Surrogate-model predictions

surrogate r2SCAN+rVV10 predicts that a Sc3InN(100)/YNi2(100) junction has a work of separation of 2.7 J/m².
surrogate r2SCAN+rVV10 gives a LuMg(110)/cubic TaN(100) junction a work of separation of 2.9 J/m².
surrogate r2SCAN+rVV10 gives Al(001) on O-ended PtCoO2(0001) (delafossite structure) (remark: this method has passed no lab check, and failed one on pairs that react) a work of separation of 4.4 J/m².
surrogate r2SCAN+rVV10 gives a rhombohedral LaAlO3(01-12)/Sb2S3(100) junction a work of separation of 0.6 J/m².
surrogate r2SCAN+rVV10 gives a LaCd(100)/CdAs2O6(10-10) junction (remark: this method failed a lab check: work of separation) a work of separation of 5 J/m².
surrogate r2SCAN+rVV10 gives a NiSi2(111)/GaPO4(0001) junction (remark: this method failed a lab check: work of separation) a work of separation of 1.5 J/m².
surrogate r2SCAN+rVV10 gives a LuPd(100)/Ir(111) junction a work of separation of 5 J/m².
surrogate r2SCAN+rVV10 gives a film of NiAl(110) on β-gallia-structured Ga2O3(100) (remark: this method failed a lab check: a work of adhesion's change between two substrates) a work of separation of 1 J/m².